Surrogate-model predictions for possibly hypothetical materials (not simulated directly):

ML-r²SCAN+rVV10 with HSE06 band edges run on single-layer gallium telluride/Ta₂Se interface (remark: this method failed a lab check) finished: Schottky barrier height for electrons = 0.4 eV
ML-DFT-r2SCAN run on Ga₂HfNi₄Ti in P6̄m2 finished: intraband plasma frequency = 4.1 eV
ML-r²SCAN with hybrid band edges run on a-Hf₀.₇In₀.₃O₁.₈₅ in contact with single-layer molybdenum disulfide (remark: a learned potential made the glass; this method failed a lab check) finished: conduction-band offset ΔEc (Hf₀.₇In₀.₃O₁.₈₅ relative to MoS₂) = 1.3 eV
ML-GW (G0W0 from r²SCAN) run on Ag₃Po₂S₈Te₂Y₃ in R3̄m finished: predicted energy band gap = 1.5 eV
ML-r²SCAN+rVV10 run on CdCl₅Pb₂ in C2/m, neutral cadmium vacancy (V(Cd)), cadmium chemical potential at its upper limit finished: formation energy = 2.2 eV
ML-r²SCAN+rVV10 with HSE06 band edges run on P-3c1 Mg4Ta2O9(0001) on R-3m NiCl2(0001) finished: ΔEv (Mg₄Ta₂O₉ relative to NiCl₂) = 1.9 eV
ML-DFT-r2SCAN run on NbO₁₂PaRe₂ in P2₁/c finished: effective mass of holes = 8 m_e
ML-DFT-r2SCAN run on (001)-oriented CTaZr surface in Imma finished: γ_surf = 2.4 J/m²
ML-r²SCAN+rVV10 with HSE06 band edges run on single-layer palladium disulfide/PdBi₂ interface (remark: this method failed a lab check) finished: Schottky barrier height for electrons = 0.4 eV
ML-DFT-r2SCAN run on (101̄)-oriented Er₅Si₄ surface in P2₁/c finished: work function Φ = 3.3 eV
ML-r²SCAN+rVV10 run on a-GeSbTe (atomic ratio Ge:Sb:Te = 39:31:30) (remark: a learned potential made the glass) finished: Young's modulus of elasticity = 35 GPa
ML-r²SCAN+rVV10 with HSE06 band edges run on tetragonal molybdenum dioxide (100)/cubic germanium telluride (111) contact (remark: this method failed a lab check) finished: Schottky barrier height for electrons = 0.6 eV
ML-DFT-HSE06 run on As₉Ba₃Co₃Fe₃Ta₂ in Pm finished: predicted energy band gap = 0.0 eV
ML-r²SCAN with HSE06 band edges run on V₃Rh/gallium nitride (0001) interface (remark: this method failed a lab check) finished: Schottky barrier height for electrons = 0.4 eV
ML-DFT-HSE06 run on Ca2Al4Mn5O18 in P1 finished: predicted energy band gap = 3.3 eV
ML-DFT-r2SCAN run on K₂O₇U₂ in P2₁/c (remark: without LO-TO splitting) finished: highest phonon wavenumber at q = 0 (without LO–TO splitting) = 829 cm-1
ML-DFT-r2SCAN run on (100)-oriented Ru₁₁Sr surface in I4₁/amd finished: work function Φ = 3.8 eV
ML-DFT-r2SCAN run on Au₃₂Ca₉Mn₃Ni₆ in Immm finished: intraband plasma frequency = 3.4 eV
ML-r²SCAN+rVV10 run on interface between strontium(111) and boron oxide (011̄1) (remark: this method failed a lab check) finished: reversible work per unit area to separate the interface into two free surfaces = 0.7 J/m²
ML-r²SCAN+rVV10 run on Ru(0001) on Si-ended La2SiO5(010) (X1 oxyorthosilicate structure) (remark: this method failed a lab check) finished: reversible work per unit area to separate the interface into two free surfaces = 1.1 J/m²
ML-r²SCAN+rVV10 run on (001)-oriented Ba₂BiRh₃ surface in Cmcm finished: γ_surf = 0.9 J/m²
ML-DFT-r2SCAN run on C₂CuGaNb₆ in Fm3̄m finished: formation energy from the elements = -0.3 eV/atom
ML-DFT-r2SCAN run on (101)-oriented tetragonal MgO₆Sr₂Te surface finished: E_vac − E_VBM = 4.6 eV
ML-r²SCAN+rVV10 run on amorphous Si82Ni18 oxide (remark: a learned potential made the glass) finished: mass per unit volume = 2.5 g/cm³